Estimates, from a fitted model

Columns: ML-estimated stiffness coefficient C12 [gigapascals]; ML-estimated Young's modulus [GPa]; ML-estimated thermal conductivity [W/m·K]
BaYb$_2$PdO$_5$ | 65 146 2.70
Cu$_{0.95}$Pt$_{0.05}$ | 130 138 206
Ba2Mg2P2O | 35 92 1.57
LuFe$_2$B$_2$C | 140 227 15.4
Ti1.2Ni0.8 (space group Pm-3m) | 110 153 10.4
SeF6 | 3.4 10.6 1.47
Ru$_{0.98}$Fe$_{0.02}$ | 190 473 88
K$_{1.96}$Na$_{0.04}$Ge$_4$O$_9$ | 61 120 3.40